Surrogate-model predictions

Formula	Functional	Remark	Result
cobalt(0001) on hafnium disilicide (101) (C49 structure)	ML-predicted r²SCAN+rVV10	this method has passed no lab check, and failed one on pairs that react	interfacial cleavage energy 3.8 J m⁻²
AlB2-type yttrium disilicide (11-20) deposited on RbTmO2(10-14)	ML-predicted r²SCAN+rVV10	this method failed a lab check: work of separation	work of separation (WoS) 1 J m⁻²